Surrogate-model predictions

crystal; space group; case; method; migration barrier [eV]
hcp Co; P63/mmc, no. 194; vacancy-assisted diffusion of substitutional bismuth on cobalt sites; ML-DFT-r2SCAN; 1.1
GaN; -; vacancy-assisted diffusion of substitutional iodine on nitrogen sites, +1 charge state; surrogate DFT-r2SCAN; 4.44
SiC; P63mc; N migration by the vacancy mechanism, 4H, on C's site, paired with a vacancy of C, charge +3; ML-DFT-r2SCAN; 4.46
GeO2; P42/mnm; Te migration by the interstitial mechanism, rutile, charge +2; ML-predicted DFT-HSE06; 1.16
fluorite-type CoSi2; Fm-3m, no. 225; vacancy-assisted diffusion of substitutional lithium on cobalt sites; estimated DFT-r2SCAN; 2.77
ZnO; -; cobalt hopping between interstitial positions, +3 charge state; ML-DFT-r2SCAN; 1.15
C; Fd-3m; Nb migration by the interstitial mechanism, diamond-cubic, charge 0; surrogate DFT-r2SCAN; 2.89
bixbyite In2O3; Ia-3, no. 206; chlorine hopping between interstitial positions, +3 charge state; ML-predicted DFT-HSE06; 1.79